# Estimates from a network trained on simulations for real and hypothetical materials (not first-principles results)

## amorphous Se41As22Ge19S18
ML-r²SCAN results
remark: a learned potential made the glass
static dielectric constant ε0: 9